Approximate values: calculated results with some random noise added.

The approximate r2SCAN+rVV10 number for the W_sep of Bi2Ru2O7 (111) on a hexagonal Si3N4 (0001) substrate (remark: this method failed a lab check: work of separation) is about 3.1 J m⁻².
Note on the vacancy–vacancy complex (VO–VO) in wurtzite BeO (remark: v_O–v_O(-4) may not be converged): metastable transition level ε(3-/4-) measured down from the CBM with approximate HSE06 is about 1.75 eV.
Property: ΔE_seg (bulk Si → interface); system: the oxygen interstitial defect at the interface formed by Si0.75Ge0.25 on the (110) face of silicon (1.19×10¹⁴/cm²) (remark: the alloy is an ordered stand-in); approximate HSE06 value: about -0.14 eV.
According to approximate r2SCAN+rVV10 with HSE06 band edges, the valence band offset (antimonene relative to MoSSe) for a vertical MoSSe/antimonene heterostructure of monolayers (remark: this method failed a lab check: barrier for holes) equals 0.75 eV.
The Eb (energy cost of separating the pair) for neutral defects for the arsenic–silicon complex (AsGe–SiGe) in rutile GeO2, according to approximate HSE06, is -0.28 eV.
For a system consisting of HfC on 4H-SiC(000-1) (remark: this method failed its lab check), the approximate r2SCAN with HSE06 band edges electron injection barrier is about 0.03 eV.
